Values estimated by a neural network for known or invented materials.

ML-r²SCAN+rVV10 run on amorphous B45Si28Al27 oxynitride with 36% N (remark: a learned potential made the glass) finished: E_form = -2.12 eV per atom
ML-r²SCAN+rVV10 run on amorphous Ge34Te28Co38 (remark: a learned potential made the glass) finished: E_form = 0.04 eV per atom
ML-r²SCAN+rVV10 run on melt-quenched amorphous Li-doped Lu₂O₃ (15 cation % Li) (remark: a learned potential made the glass) finished: E_form = -3.53 eV per atom
ML-r²SCAN+rVV10 run on amorphous Sb14Mg12S74 (remark: a learned potential made the glass) finished: E_form = -0.29 eV per atom
ML-r²SCAN+rVV10 run on melt-quenched amorphous Y₁₉.₃Si₁₆.₁Zr₅.₈O₃₁.₂N₂₇.₇ (remark: a learned potential made the glass) finished: E_form = -2.57 eV per atom
ML-r²SCAN+rVV10 run on melt-quenched amorphous Al/B-doped SiO₂ (7 cation % Al and 7 cation % B) (remark: a learned potential made the glass) finished: E_form = -2.95 eV per atom
ML-DFT-r2SCAN run on amorphous iron-tungsten-silicon (73 at.% Fe, 11 at.% W and 16 at.% Si) (remark: a learned potential made the glass) finished: E_form = 0.07 eV per atom
ML-DFT-r2SCAN run on amorphous tungsten-sodium (79 at.% W and 21 at.% Na) (remark: a learned potential made the glass) finished: E_form = 0.57 eV per atom
ML-r²SCAN+rVV10 run on melt-quenched amorphous antimony-selenium-sulfur (45 at.% Sb, 24 at.% Se and 31 at.% S) (remark: a learned potential made the glass) finished: E_form = -0.17 eV per atom
ML-r²SCAN+rVV10 run on melt-quenched amorphous Hf₂₅Nb₅.₇Zn₂.₇O₆₆.₇ (remark: a learned potential made the glass) finished: E_form = -3.46 eV per atom
ML-r²SCAN+rVV10 run on amorphous Ge39S36Ga25 (remark: a learned potential made the glass) finished: E_form = -0.27 eV per atom
ML-r²SCAN+rVV10 run on amorphous S63B23Hf14 oxide (remark: a learned potential made the glass) finished: E_form = -2.21 eV per atom